A fitted model's guesses for materials that may not exist (not simulated directly)

ML-r2SCAN+rVV10 gives GaSe2 (P1, no. 1) (T = 300 K) an isotopically pure lattice thermal conductivity of 4.3 W/(m K).